{"formula": "ZrO₂(210) (polar orthorhombic hafnia type)–CuAu(101) interface", "xc": "ML-r2SCAN+rVV10", "remark": "this method failed a lab check", "Wad (capped at 2γ_metal) [J m⁻²]": 1.02}
{"formula": "Cu3Au(111) on Ta2C(0001) (anti-CdI2 structure)", "xc": "ML-r2SCAN+rVV10", "remark": "this method failed a lab check", "Wad (capped at 2γ_metal) [J m⁻²]": 3.24}
{"formula": "lithiophosphate-structured Li₃PO₄(010)–K(110) interface", "xc": "ML-r2SCAN+rVV10", "remark": "this method failed a lab check", "Wad (capped at 2γ_metal) [J m⁻²]": 0.189}
{"formula": "cubic perovskite-structured SrMoO₃(110)–Pt(111) interface", "xc": "ML-r2SCAN+rVV10", "remark": "this method failed a lab check", "Wad (capped at 2γ_metal) [J m⁻²]": 2.08}
{"formula": "Y-terminated aluminium diboride-structured YB₂(11−21)–Pd(111) interface", "xc": "ML-r2SCAN+rVV10", "remark": "this method failed a lab check", "Wad (capped at 2γ_metal) [J m⁻²]": 3.55}
{"formula": "rock salt-structured HfN(001)–Ni(111) interface", "xc": "ML-r2SCAN+rVV10", "remark": "this method failed a lab check", "Wad (capped at 2γ_metal) [J m⁻²]": 3.68}
{"formula": "In₂O₃(110) (bixbyite type)–Cu(001) interface", "xc": "ML-r2SCAN+rVV10", "remark": "this method failed a lab check", "Wad (capped at 2γ_metal) [J m⁻²]": 1.70}
{"formula": "Ti-terminated tetragonal perovskite-structured PbTiO₃(100)–Cu₃Au(111) interface", "xc": "ML-r2SCAN+rVV10", "remark": "this method failed a lab check", "Wad (capped at 2γ_metal) [J m⁻²]": 1.06}
{"formula": "NiAl(110) on BaWO4(001) (scheelite structure)", "xc": "ML-r2SCAN+rVV10", "remark": "this method failed a lab check", "Wad (capped at 2γ_metal) [J m⁻²]": 0.58}
{"formula": "TiAl(101) on Sn-ended CaSnO3(010) (orthorhombic perovskite structure)", "xc": "ML-r2SCAN+rVV10", "remark": "this method failed a lab check", "Wad (capped at 2γ_metal) [J m⁻²]": 3.08}
{"formula": "Nb(110) on CaWO4(112) (scheelite structure)", "xc": "ML-r2SCAN+rVV10", "remark": "this method failed a lab check", "Wad (capped at 2γ_metal) [J m⁻²]": 1.43}
{"formula": "Mo-terminated A15-structured Mo₃Si(110)–Pt(111) interface", "xc": "ML-r2SCAN+rVV10", "remark": "this method failed a lab check", "Wad (capped at 2γ_metal) [J m⁻²]": 4.21}
{"formula": "zircon-structured ScPO₄(100)–Cu(001) interface", "xc": "ML-r2SCAN+rVV10", "remark": "this method failed a lab check", "Wad (capped at 2γ_metal) [J m⁻²]": 0.71}
{"formula": "CuAl2-structured Ta₂Si(112)–Bi(0001) interface", "xc": "ML-r2SCAN+rVV10", "remark": "this method failed a lab check", "Wad (capped at 2γ_metal) [J m⁻²]": 0.63}
{"formula": "fluorite-structured CoSi₂(110)–Os(0001) interface", "xc": "ML-r2SCAN+rVV10", "remark": "this method failed a lab check", "Wad (capped at 2γ_metal) [J m⁻²]": 4.66}
{"formula": "rock salt-structured HfC(001)–Ni(111) interface", "xc": "ML-r2SCAN+rVV10", "remark": "this method failed a lab check", "Wad (capped at 2γ_metal) [J m⁻²]": 3.21}
{"formula": "Fe2P-structured Pd₂Si(11−21)–Zn(0001) interface", "xc": "ML-r2SCAN+rVV10", "remark": "this method failed a lab check", "Wad (capped at 2γ_metal) [J m⁻²]": 1.13}
{"formula": "δ-MoN-structured MoN(10−10)–Ga(010) interface", "xc": "ML-r2SCAN+rVV10", "remark": "this method failed a lab check", "Wad (capped at 2γ_metal) [J m⁻²]": 1.82}
{"formula": "MnP-structured PtSi(111)–Os(0001) interface", "xc": "ML-r2SCAN+rVV10", "remark": "this method failed a lab check", "Wad (capped at 2γ_metal) [J m⁻²]": 3.68}
{"formula": "RuAl(110) on MoSi2(110) (molybdenum disilicide structure)", "xc": "ML-r2SCAN+rVV10", "remark": "this method failed a lab check", "Wad (capped at 2γ_metal) [J m⁻²]": 4.48}
{"formula": "rhombohedral trifluoride-structured AlF₃(10−10)–Pt₃Sn(111) interface", "xc": "ML-r2SCAN+rVV10", "remark": "this method failed a lab check", "Wad (capped at 2γ_metal) [J m⁻²]": 0.267}
{"formula": "Ta-terminated ε-Fe2N-structured Ta₂N(0001)–Rh(001) interface", "xc": "ML-r2SCAN+rVV10", "remark": "this method failed a lab check", "Wad (capped at 2γ_metal) [J m⁻²]": 6.1}
{"formula": "Al-terminated 211 MAX-structured V₂AlC(0001)–Ir(001) interface", "xc": "ML-r2SCAN+rVV10", "remark": "this method failed a lab check", "Wad (capped at 2γ_metal) [J m⁻²]": 5.5}
{"formula": "delafossite-structured PtCoO₂(11−20)–Sr(111) interface", "xc": "ML-r2SCAN+rVV10", "remark": "this method failed a lab check", "Wad (capped at 2γ_metal) [J m⁻²]": 0.91}
{"formula": "Ir(111) on ScPO4(100) (zircon structure)", "xc": "ML-r2SCAN+rVV10", "remark": "this method failed a lab check", "Wad (capped at 2γ_metal) [J m⁻²]": 0.77}
{"formula": "C40-structured TaSi₂(0001)–Re(0001) interface", "xc": "ML-r2SCAN+rVV10", "remark": "this method failed a lab check", "Wad (capped at 2γ_metal) [J m⁻²]": 5.2}
{"formula": "B-terminated aluminium diboride-structured TiB₂(0001)–AgMg(110) interface", "xc": "ML-r2SCAN+rVV10", "remark": "this method failed a lab check", "Wad (capped at 2γ_metal) [J m⁻²]": 2.15}
{"formula": "Li(110) on Li3PO4(110) (lithiophosphate structure)", "xc": "ML-r2SCAN+rVV10", "remark": "this method failed a lab check", "Wad (capped at 2γ_metal) [J m⁻²]": 0.52}
{"formula": "fluorite-structured CaF₂(110)–Cu(001) interface", "xc": "ML-r2SCAN+rVV10", "remark": "this method failed a lab check", "Wad (capped at 2γ_metal) [J m⁻²]": 0.54}
{"formula": "Ca(111) on B-ended YB2(0001) (aluminium diboride structure)", "xc": "ML-r2SCAN+rVV10", "remark": "this method failed a lab check", "Wad (capped at 2γ_metal) [J m⁻²]": 1.09}
{"formula": "ζ-Fe2N-structured Mo₂C(111)–Be(0001) interface", "xc": "ML-r2SCAN+rVV10", "remark": "this method failed a lab check", "Wad (capped at 2γ_metal) [J m⁻²]": 3.08}
{"formula": "scheelite-structured CaWO₄(001)–Co(0001) interface", "xc": "ML-r2SCAN+rVV10", "remark": "this method failed a lab check", "Wad (capped at 2γ_metal) [J m⁻²]": 0.79}